CaMg₂ZnHg₂As₂P₂ (space group P1̄, no. 2) was studied in ML-r2SCAN and r2SCAN+rVV10, where its static εr equals 24.1.

Within ML-r2SCAN, Ba₂Ra₄Hf₅TiO₁₈ (space group Pnma, no. 62) is found to have a static εr of 58.4.

Within ML-r2SCAN and r2SCAN+rVV10, RbSnI₃ (rubidium tin iodide) (space group Pnma, no. 62) is found to have a static εr of 18.6.

CaAu2(MoO4)4 (space group C2/m) was studied in ML-r2SCAN, where its static εr equals 7.9.

Within ML-r2SCAN, RbDyMo₂O₈ (space group P2/c, no. 13) is found to have a static εr of 10.2.

InGeAsS (space group P6₃mc, no. 186) was studied in ML-r2SCAN, where its static εr equals 10.8.

Within ML-r2SCAN, Ca3Cu6Sb2As4 (space group P3221) is found to have a static εr of 28.2.

CuNi₃Mo₄O₁₆ (space group P2₁, no. 4) was studied in ML-r2SCAN, where its static εr equals 10.8.

Within ML-r2SCAN+rVV10, Ge₄Bi₂PbS₉ (space group P1̄, no. 2) is found to have a static εr of 29.7.

Within ML-r2SCAN and r2SCAN+rVV10, Na₃BSb₂ (space group C2/c, no. 15) is found to have a static εr of 11.1.

Al₄B₂O₉ (space group Pbam, no. 55) was studied in ML-r2SCAN, where its static εr equals 7.4.

Within ML-HSE06, CsAl₂NbO₆ (space group I4₁/a, no. 88) is found to have a static εr of 7.7.